ML estimates for known or invented materials.

ML-r2SCAN run on TeSeO4 in Cc finished: predicted ∂Eg/∂(ln V) = -0.08 eV